Rough figures, taken from calculations and perturbed at random.

The ε(+2/0) − Ev that approximate HSE06 assigns to strontium replacing hafnium adjacent to nitrogen replacing oxygen in m-HfO2 (remark: N_O–Sr_Hf(0) has rearranged away from the named sites; the host may rearrange around N_O–Sr_Hf(0)) is about 2.0 eV.
Method: approximate HSE06; property: ε(+1/0) − Ev; structure: Na on Ca's site next to a vacancy of F in CaF2 (Fm-3m); value: 0.7 eV.
Turning to the oxygen interstitial adjacent to gallium replacing silicon in 4H-SiC (P63mc), the approximate r²SCAN ε(+1/0) − Ev amounts to 0.08 eV.
At the approximate r²SCAN level, the ε(0/−1) − Ev for substitutional zinc adjacent to substitutional nitrogen in diamond cubic Si (Fd-3m) is -0.1 eV.
For a system consisting of a silicon vacancy adjacent to germanium replacing silicon in alpha-quartz SiO2 (P3221) (remark: Ge_Si–v_Si(-1) may not be converged; Ge_Si–v_Si(-2) can rearrange into a lower defect; Ge_Si–v_Si(-2) may not be converged; Ge_Si–v_Si can rearrange into a lower defect), the approximate r²SCAN ε(−1/−2) − Ev is about 3.81 eV.
Checked the approximate r²SCAN ε(+2/+1) − Ev for Be on Ga's site next to Be on Ga's site in β-Ga2O3 (C2/m) (remark: the host may rearrange around Be_Ga–Be_Ga(+2); the host may rearrange around Be_Ga–Be_Ga(+1)) and got -0.9 eV.
Density functional theory with approximate r²SCAN puts the ε(+2/+1) − Ev for a phosphorus–indium divacancy in zinc blende InP (remark: v_In–v_P(+2) can rearrange into a lower defect; at or just beyond a band edge in HSE06) at about 0.3 eV.
The approximate HSE06 ε(0/−1) − Ev for vanadium replacing silicon adjacent to beryllium replacing silicon in 4H-SiC is 0.69 eV.
At the approximate r²SCAN level, the ε(+1/0) − Ev for oxygen replacing phosphorus in zinc blende GaP (F-43m) is 0.66 eV.
For reference, the approximate HSE06 ε(0/−1) − Ev for C on Al's site in α-Al2O3 (R-3c) is 5.1 eV.
